ML estimates for materials that may not exist:

formula & space group & case & theory & remark & result \\
\hline
spinel Co$_{2}$MnS$_{4}$ & - & neutral Mn vacancy, Mn-rich & ML-r2SCAN & - & ΔE$_{f}$ 3.2 eV \\
monoclinic CrSbS$_{4}$ & C2/m & - & ML-r²SCAN+U & without LO-TO splitting & ω$_{max}$(Γ) 366 1/cm \\
Al$_{x}$Ga$_{1-x}$As (x = 0.4375)/AlAs$_{1-x}$Sb$_{x}$ (x = 0.1875) heterojunction, strained to In$_{0.125}$Ga$_{0.875}$As (001) & - & - & ML-HSE06+SOC & this method failed a lab check & electron barrier from Al$_{0.4375}$Ga$_{0.5625}$As into AlAs$_{0.8125}$Sb$_{0.1875}$ -0.2 eV \\
amorphous Si44Ga36Sn20 oxide & - & - & ML-r2SCAN & a learned potential made the glass & zero-frequency dielectric constant 8 \\
Mo$_{3}$Ni–a-Al$_{2}$O$_{3}$ interface, with 4.5 O/nm² at the interface & - & - & ML-r2SCAN & a learned potential made the glass; this method failed a lab check & effective work function 4.6 eV \\
tetragonal Sr$_{2}$YNiSbO$_{3}$ & P4/nmm & - & ML-r2SCAN & - & estimated band gap E$_{g}$ 0.0 eV \\
ScZr11N16 & Cm & (51-1) surface & ML-RPBE & - & RPBE adsorption energy of H -1.4 eV \\
tetragonal FePdSn$_{4}$ & P4/mcc & - & ML-r2SCAN & - & estimated band gap E$_{g}$ 0.0 eV \\
monoclinic K$_{3}$CeY$_{2}$Se$_{6}$ & Cm & - & ML-r²SCAN+rVV10 & - & m$_{h}$ 48 m₀ \\
InP & P63mc & Ba on In's site & an ML model of the study of a defect (r²SCAN, against HSE06's band edges) & further charges may be stable & mid-gap defect formation energy in the most favourable chemical-potential limit 2.7 eV \\
largely disordered Ir3Hf on amorphous HfO2 with 2 O/nm² between them & - & - & ML-r2SCAN & a learned potential made the glass; this method failed a lab check & effective work function 4.5 eV \\
(0001) trigonal LaMn$_{2}$F$_{6}$ surface & P$\bar{3}$1m & - & ML-RPBE & - & RPBE adsorption energy of H 0.7 eV \\
monoclinic In$_{3}$Se$_{4}$ & C2/m & - & ML-r2SCAN & - & intrinsic resistivity at 300 K 92 μΩ cm \\
tetragonal Mg$_{5}$AgSn$_{4}$ & P4/mmm & - & ML-r2SCAN & - & estimated band gap E$_{g}$ 0.0 eV \\
In$_{0.875}$Ga$_{0.125}$As$_{0.4375}$P$_{0.5625}$/In$_{x}$Ga$_{1-x}$As (x = 0.125) heterojunction, strained to In$_{0.5}$Al$_{0.5}$P (001) & - & - & ML-HSE06+SOC & this method failed a lab check & electron barrier from In$_{0.875}$Ga$_{0.125}$As$_{0.4375}$P$_{0.5625}$ into In$_{0.125}$Ga$_{0.875}$As 0.1 eV \\
orthorhombic PdZrSe$_{5}$ & Cmcm & - & ML-HSE06 & - & estimated band gap E$_{g}$ 0.0 eV \\